amorphous 48TiO2·32SiO2·20HfO2; ML-r2SCAN+rVV10 (remark: a learned potential made the glass); density: 4.4 g/cm³
amorphous Ni40P60; ML-DFT-r2SCAN (remark: a learned potential made the glass); density: 4.9 g/cm³
amorphous Ge21Te53Se26; ML-r2SCAN+rVV10 (remark: a learned potential made the glass); density: 5.0 g/cm³
amorphous 79BaO·21SiO2; ML-r2SCAN+rVV10 (remark: a learned potential made the glass); density: 5.2 g/cm³